Estimated by a model fitted to DFT

## α-quartz SiO₂ (P3₂21), pair made of yttrium on the silicon site and phosphorus on the silicon site
estimated HSE06 results
pairing energy (positive if bound) for Fermi level in the middle of the gap: 1.63 eV

## sapphire (Al₂O₃), pair made of lithium on the aluminum site and hafnium on the aluminum site
ML-estimated HSE06 results
pairing energy (positive if bound) for Hf(Al)⁺ + Li(Al)²⁻ ⇌ (Hf(Al)-Li(Al))⁻: 1.34 eV

## beta-Si3N4 (P63/m), In on Si's site next to Sc on Si's site
surrogate HSE06 results
remark: shallow levels aren't counted
(0/+) charge transition level above the VBM: 0.07 eV

## HfO₂ (P2₁/c), migration of the cadmium interstitial, monoclinic, q=+2
surrogate r²SCAN results
migration barrier: 2.56 eV

## anatase TiO2 (I41/amd), vacancy of Ti next to interstitial Ni
ML-estimated HSE06 results
pairing energy (positive if bound) for neutral pair from neutral constituents: 3.45 eV

## Si2N2O (Cmc21), I migration by the interstitial mechanism, orthorhombic, charge +1
estimated r²SCAN results
migration barrier: 0.74 eV

## molybdenite (MoS₂) (P6₃/mmc), pair made of interstitial sulfur and interstitial molybdenum
ML-predicted HSE06 results
pairing energy (positive if bound) for Moᵢ²⁺ + Sᵢ⁰ ⇌ (Moᵢ-Sᵢ)²⁺: 1.01 eV

## ZnO (P63mc), La migration by the vacancy mechanism, wurtzite, on Zn's site, paired with a vacancy of Zn, charge -1
ML-predicted HSE06 results
migration barrier: 1.61 eV

## ZrO₂ (P4₂/nmc), migration of the gold interstitial, tetragonal, q=+1
ML-predicted r²SCAN results
migration barrier: 1.08 eV

## InGaZnO₄ (P2/m), pair made of strontium on the gallium site and beryllium on the zinc site, an ordered alloy
ML-predicted HSE06 results
remark: shallow levels aren't counted
(+/2+) charge transition level above the VBM: 0.05 eV

## diamond cubic Si, pair made of substitutional tantalum and substitutional tin
ML-predicted HSE06 results
remark: shallow levels aren't counted
(0/+) charge transition level above the VBM: 1.12 eV

## C (Fd-3m), Ga on C's site next to Sn on C's site
surrogate HSE06 results
remark: shallow levels aren't counted
(-/0) charge transition level above the VBM: 3.44 eV

## zinc blende ZnSe (F-43m), pair made of yttrium on the zinc site and indium on the zinc site
ML-predicted HSE06 results
pairing energy (positive if bound) for neutral pair from neutral constituents: -0.22 eV

## ZnTe (F-43m), migration of the selenium interstitial, zinc-blende, q=0
ML-HSE06 results
migration barrier: 0.72 eV

## HfSiO4 (I41/amd), P on Si's site next to Sb on Hf's site
surrogate HSE06 results
pairing energy (positive if bound) for P(Si)⁻ + Sb(Hf)⁻ ⇌ (P(Si)-Sb(Hf))²⁻: 0.55 eV

## 2H-WS₂ (P6₃/mmc), pair made of silicon on the tungsten site and aluminum on the tungsten site
ML-HSE06 results
pairing energy (positive if bound) for Al(W)⁻ + Si(W)⁰ ⇌ (Al(W)-Si(W))⁻: 0.25 eV

## SiC (F-43m), hafnium–vacancy pair moving on the carbon sublattice, 3C, q=+1
estimated r²SCAN results
migration barrier: 6.17 eV

## hexagonal BN, pair made of iodine on the nitrogen site and fluorine on the nitrogen site
surrogate HSE06 results
pairing energy (positive if bound) for Fermi level at the conduction band minimum: 2.11 eV

## BAs (F-43m), germanium–vacancy pair moving on the boron sublattice, zinc-blende, q=+2
estimated r²SCAN results
migration barrier: 4.15 eV

## antiferrodistortive SrTiO₃, pair made of yttrium on the titanium site and beryllium on the strontium site
estimated HSE06 results
pairing energy (positive if bound) for Be(Sr)⁰ + Y(Ti)⁻ ⇌ (Be(Sr)-Y(Ti))⁻: 0.32 eV

## bixbyite In2O3 (Ia-3), Na on In's site next to Si on In's site
surrogate HSE06 results
pairing energy (positive if bound) for Na(In)²⁻ + Si(In)⁺ ⇌ (Na(In)-Si(In))⁻: 1.17 eV

## rock salt MgO, pair made of an interstitial fluorine atom and zirconium on the magnesium site
ML-estimated HSE06 results
pairing energy (positive if bound) for Zr(Mg)²⁺ + Fᵢ⁰ ⇌ (Zr(Mg)-Fᵢ)²⁺: 0.18 eV

## zinc blende GaP (F-43m), pair made of arsenic on the gallium site and aluminum on the gallium site
ML-estimated HSE06 results
remark: shallow levels aren't counted
(+/2+) charge transition level above the VBM: 0.81 eV

## rutile GeO2 (P42/mnm), N on O's site next to Te on O's site
estimated HSE06 results
remark: shallow levels aren't counted
(2+/3+) charge transition level above the VBM: 1.02 eV